Learned estimates of DFT results (not first-principles results)

Calculations on the F impurity in Pd at T = 550 K with ML-r2SCAN yield a GB segregation free energy of -0.72 eV.
Calculations on single-layer WS2 contacted by Sc(10-10) with ML-r2SCAN+rVV10 with HSE06 band edges (remark: this method failed a lab check) yield a barrier height ΦBn of 0.75 eV.
Calculations on ordered Ba1.125Sr0.5Ca0.375Sn (C2/c, monoclinic) with ML-r2SCAN yield a CBM effective mass of 0.42 mₑ.
Calculations on Nb0.9Mg0.1O2.35 in contact with Si with ML-r2SCAN with hybrid band edges (remark: a learned potential made the glass; this method failed a lab check) yield a conduction band offset (insulator relative to the semiconductor) of 0.23 eV.
Calculations on a dilute W solute in Cu (Fm-3m) with ML-r2SCAN yield an enthalpy of dissolution of the solute from its elemental form of 2.58 eV.
Calculations on amorphous As oxide with ML-r2SCAN (remark: a learned potential made the glass) yield an energy of formation of -1.76 eV per atom.
With ML-HSE06, we obtain for amorphous Al64Si36 oxynitride with 39% N (remark: a learned potential made the glass) an estimated band gap Eg including band-tail states of 4.17 eV.
Calculations on a-Ge42In12Te46 with ML-r2SCAN with HSE06's shift (remark: a learned potential made the glass; this method failed a lab check) yield an estimated Tauc-plot optical bandgap of 0.32 eV.
With ML-DD-r2SCANH with spin-orbit coupling, we obtain for InBiSe3 (P21/m, monoclinic) an estimated bandgap of 1.07 eV.
With ML-DD-RSH-CAM, we obtain for S vacancy in La2TeS2 (I-42d) (remark: further charges may be stable) a transition level ε(0/-1) measured from the VBM of 2.24 eV.
With ML-r2SCAN, we obtain for the Rh2Sb/6H-SiC(0001) metal-semiconductor junction an energy per unit interface area of 0.79 J/m².
With ML-HSE06, we obtain for W2V2O11 (Cmm2, orthorhombic) an estimated bandgap of 2.27 eV.
With ML-r2SCAN, we obtain for Sr5As3F (I4/mcm, tetragonal) a static εr of 25.9.
With ML-r2SCAN+rVV10 with HSE06 band edges, we obtain for Bi2OS2(001) on top of rhombohedral MoS2(0001) a VBO (film relative to the substrate) of 0.12 eV.
With ML-r2SCAN+rVV10 with HSE06 band edges, we obtain for Sr2Si(001) on top of triclinic HfZrO4(001) [baddeleyite (001)] a VBO (film relative to the substrate) of 4.34 eV.
Calculations on Zr in Al at 700 K with ML-r2SCAN yield a GB segregation free energy of -0.43 eV.
With ML-r2SCAN+rVV10, we obtain for V4Zr4Ti (I4/mmm, tetragonal) a compression modulus of 98 GPa.
Calculations on a neutral O vacancy (V_O) in ordered Hg0.5Zn1.5P2O7 (Pmna, orthorhombic) (μ_O at the O-rich limit) with ML-HSE06 yield a formation energy E_f of 3.20 eV.
Calculations on an O-on-As substitution (O_As) in BaLiAs (P-6m2, hexagonal) with ML-r2SCAN+rVV10 with HSE06 band edges (remark: further charges may be stable) yield a transition level ε(+1/0) measured from the VBM of 1.12 eV.
With ML-r2SCAN, we obtain for the Y3Si5/BP(001) metal-semiconductor junction an energy per unit interface area of 0.63 J/m².
With ML-r2SCAN on a learned potential's paths, we obtain for Ru interstitial migration in Ru3Os3CoAc9 (Pm-3m, cubic) (path: the easiest) an activation energy for migration of 0.79 eV.
With ML-r2SCAN+rVV10, we obtain for CuIr2Ni2 (C2/m, monoclinic) a formation energy per atom of 0.04 eV per atom.
With ML-r2SCAN, we obtain for a neutral O vacancy (V_O) in MgSr2CaGe2O8 (P-3m1, trigonal) (μ_O at the O-rich limit) a formation energy E_f of 3.81 eV.
Calculations on MnMoTa2 (Fm-3m, cubic) with ML-r2SCAN yield an estimated bandgap of 0.00 eV.
Calculations on a-Al0.44Si0.32Zr0.14Hf0.1OxNy (N/(N+O) = 0.35) with ML-r2SCAN+rVV10 (remark: a learned potential made the glass) yield a gravimetric density of 4.20 g/cm3.
Calculations on a Br-on-S substitution (Br_S) in Ni3Ta2S8 (Pbam, orthorhombic) with ML-HSE06 (remark: further charges may be stable) yield a transition level ε(+1/0) measured from the VBM of 0.82 eV.
Calculations on the (20-1) surface of Ti3IrGa2 (C2/c) with ML-r2SCAN yield a specific surface energy of 1.83 J/m².
With ML-r2SCAN, we obtain for the Sr/H-terminated diamond(100) metal-semiconductor junction an energy per unit interface area of 0.46 J/m².
Calculations on the (310) surface of SGa (Pm-3m) with ML-r2SCAN yield a specific surface energy of 0.03 J/m².
Calculations on a Ga4Cd4Na(310) slab (I4/m, tetragonal) with ML-PBEsol yield a specific surface energy of 0.52 J/m².
Calculations on the interface of Si0.875Sn0.125 with In0.1875Al0.8125As (substrate: Si(001)) with ML-HSE06 + spin-orbit coupling (remark: this method failed a lab check) yield a CBO (second layer relative to the first layer) of 0.24 eV.
Calculations on Co3TeO6 (R3) with ML-HSE06 yield a high-frequency dielectric constant of 4.28.